Machine-learning estimates, not calculations

ML-HSE06 gives the Sc_In-Zr_In pair in zinc-blende InP a binding energy when E_F lies at mid-gap of 0 eV.
ML-estimated HSE06 hybrid DFT gives a Li interstitial neighboring a vanadium interstitial in c-silicon (remark: shallow levels aren't counted) a trap depth Ec − Et (0/+) of 0.25 eV.
ML-predicted HSE06 gives Ta on Hf's site next to W on Zr's site in HfZrO4 (Pc) (an ordered alloy) a pair binding energy at total charge -3 of 0.61 eV.
ML-predicted HSE06 gives migration of interstitial Ti in InGaAs2 (P-4m2) (ordered zinc-blende, charge +1) a migration barrier of 1.23 eV.
surrogate r2SCAN gives the +2 state of Si_i in InGaZnO4 (P2/m) (ordered crystalline) an activation energy for migration of 1.25 eV.
ML-predicted HSE06 gives In on Ga's site next to Re on Ga's site in hexagonal GaN (remark: shallow levels aren't counted) a location of ε(+3/+2) above the valence band edge of 0.63 eV.
ML-estimated HSE06 gives P on Hf's site next to P on O's site in ferroelectric orthorhombic HfO2 (remark: shallow levels aren't counted) a thermodynamic charge transition level (+6/+4) from the valence band of 1.75 eV.
ML-predicted HSE06 predicts that a single Na atom replacing Ga immediately neighbouring an empty Ga lattice site in beta-Ga2O3 (C2/m) has a binding energy at E_F = the conduction band's bottom of -1.43 eV.
ML-estimated r2SCAN predicts that diffusing Ni interstitials [+3] in monoclinic ZrO2 has a migration barrier of 3.32 eV.
estimated r2SCAN gives S(i) carrying total charge +2 in orthorhombic Si2N2O a hopping barrier for long-range diffusion of 0.94 eV.
surrogate HSE06 gives the Mo_W substitutional defect next to a single Ta atom replacing W in bulk 2H-WS2 a pair binding energy (Mo_W(0) + Ta_W(-1) → Mo_W–Ta_W(-1)) of -0.16 eV.
estimated HSE06 gives the K_In-Mn_i pair in bixbyite In2O3 (Ia-3) a binding energy in the neutral charge state of 4.65 eV.
ML-predicted r2SCAN predicts that W_Zn + V_Zn complex with charge -2 in ZnS (zinc-blende) has an energy barrier for diffusion (excluding formation) of 1.7 eV.
surrogate HSE06 predicts that Mg in place of one Sn atom next to a Cl interstitial in litharge-type SnO has a binding energy with the Fermi level at the conduction band's bottom of 0.72 eV.
ML-estimated HSE06 gives one Cl atom in an interstitial position in the first coordination shell of Ca occupying one Al site in α-Al2O3 an energy released by the reaction Ca_Al(-1) + Cl_i(-1) → Ca_Al–Cl_i(-2) of 0.3 eV.
surrogate r2SCAN gives vacancy-mediated vanadium diffusion on the C sublattice in cubic C (Fd-3m) (diamond-cubic, q = -1) a migration barrier of 7.79 eV.
ML-HSE06 predicts that Mg at a site normally held by Si paired with a single In atom replacing C at nearest-neighbour distance in 4H-SiC (remark: shallow levels aren't counted) has a thermodynamic charge transition level (0/-1) from the valence band of 1.56 eV.
surrogate HSE06 predicts that a Nb_Si substitution beside substitutional B on the Si sublattice in low quartz (SiO2) (remark: shallow levels aren't counted) has a 0/-1 ionization level above the VBM of 5.61 eV.
ML-predicted HSE06 predicts that Si in place of one Cd atom paired with an extra, interstitial Li atom in zinc-blende CdTe has a complex binding energy with E_F at the conduction band's bottom of 0.26 eV.
ML-HSE06 predicts that the Na_Mg substitutional defect with interstitial Co as its nearest neighbour in rock-salt MgO has a binding energy (attraction positive) for Na_Mg(-1) + Co_i(-1) → Na_Mg–Co_i(-2) of -0.11 eV.
ML-predicted HSE06 predicts that a nearest-neighbor pair of interstitial Li and a Be_Ge substitution in α-quartz GeO2 has a neutral binding energy of 4.63 eV.
estimated HSE06 predicts that the first-neighbour pair formed by the Ge-on-Zn substitution and C at an interstitial site in zinc-blende ZnSe (F-43m) has an equilibrium binding energy at the conduction band's bottom of 0.44 eV.
ML-estimated HSE06 predicts that the F_i defect adjacent to a single Fe interstitial in 2H-MoS2 (P63/mmc) has a binding energy of the neutral pair of 1.84 eV.
ML-estimated HSE06 gives Mn on Ce's site next to interstitial Co in ceria (CeO2) (Fm-3m) a binding energy of the pair in charge state +3 of 0.96 eV.
estimated HSE06 gives the Li_Y-V_O pair in C-type Y2O3 (remark: shallow levels aren't counted) a ε(0/-1) − E_V of 4.02 eV.
ML-estimated HSE06 predicts that the Ge_Al-Sn_Al complex in wurtzite AlN has an equilibrium binding energy at the valence band's top of -0.55 eV.
ML-HSE06 gives Bi in interstitial configuration [+5] in garnet Y3Al5O12 a kinetic barrier to long-range diffusion of 2.02 eV.
estimated HSE06 gives Lu on Ti's site next to Se on O's site in rutile TiO2 (P42/mnm) (remark: shallow levels aren't counted) a ε(+3/+1) − E_V of 0.89 eV.
ML-HSE06 gives As on O's site next to Fe on Zn's site in wurtzite ZnO a neutral binding energy of 1.53 eV.
ML-HSE06 predicts that a complex of a Sr atom occupying a W site and a Cr atom at an interstitial site in 2H-WSe2 has an energy lowering upon pairing, Sr_W(-3) + Cr_i(+1) → Sr_W–Cr_i(-2) of 1.97 eV.
surrogate HSE06 gives Zr on the Ca site next to a missing Ca atom in CaF2 (Fm-3m) (remark: shallow levels aren't counted) a ε(0/-1) referenced to the valence band edge of 7.47 eV.
ML-estimated HSE06 predicts that Ge on B's site next to interstitial C in bulk hexagonal BN has a charge-conserving binding energy for Ge_B(0) + C_i(0) → Ge_B–C_i(0) of 1.73 eV.